Estimated by a model fitted to DFT

ML-r²SCAN+rVV10 run on film of CoSi(110) on ZrSi2(010) finished: work of separation = 3.36 J/m2
ML-r²SCAN+rVV10 run on Ca(111) on LiF(110) (rock salt structure) (remark: this method failed a lab check: a work of adhesion's change between two substrates) finished: work of separation = 0.59 J/m2
ML-r²SCAN+rVV10 run on Fd-3m LaRu2(100) on Fm-3m TaN(100) finished: work of separation = 2.6 J/m2
ML-r²SCAN+rVV10 run on film of Sb2Te(0001) on Ta3S2(010) finished: work of separation = 0.27 J/m2
ML-r²SCAN+rVV10 run on I4/mmm In(001) on P21 HfZrO4(001) [ferroelectric hafnia (100)] (remark: this method failed a lab check: work of separation) finished: work of separation = 0.55 J/m2
ML-r²SCAN+rVV10 run on Fm-3m Co2MnSn(110) on P-3m1 Zr5Te6(10-11) finished: work of separation = 1.58 J/m2
ML-r²SCAN+rVV10 run on film of NiSb(0001) on ErAs(100) finished: work of separation = 2.03 J/m2
ML-r²SCAN+rVV10 run on P-62m Pt2Ge(11-21) on F-43m HoNiSb(110) (remark: this method failed a lab check: work of separation) finished: work of separation = 2.45 J/m2
ML-r²SCAN+rVV10 run on film of Bi2Al4O9(100) on Cu3NbSe4(110) finished: work of separation = 1.25 J/m2
ML-r²SCAN+rVV10 run on Ca(001)/B-terminated TaB2(0001) stack (remark: this method has passed no lab check, and failed one on pairs that react) finished: work of separation = 2.93 J/m2
ML-r²SCAN+rVV10 run on P63/m Nb3Se4(10-10) on I-42d SiO2(110) (remark: this method failed a lab check: work of separation) finished: work of separation = 1.2 J/m2
ML-r²SCAN+rVV10 run on film of MoP(10-11) on MgO2H2(0001) (remark: this method failed a lab check: work of separation) finished: work of separation = 0.52 J/m2
ML-r²SCAN+rVV10 run on I-42m Ag2ZnSnS4(001) on Cmce Bi2TeO6(010) finished: work of separation = 0.65 J/m2
ML-r²SCAN+rVV10 run on film of CdGeAs2(100) on AlN(0001)B finished: work of separation = 1.85 J/m2
ML-r²SCAN+rVV10 run on film of Al(111) on AgAlTe2(101) (remark: this method failed a lab check: work of separation) finished: work of separation = 0.81 J/m2
ML-r²SCAN+rVV10 run on film of TaO2(100) on Mg2GeO4(111) (remark: this method failed a lab check: work of separation) finished: work of separation = 3.43 J/m2